Fe(SSiP)2 (C2/m)
functional: ML-r2SCAN
magnetisation μ_0M: 0.00 T

trigonal ErInIrO6 (P321)
functional: ML-r2SCAN
remark: 4f moments left out
magnetisation μ_0M: 0.00 T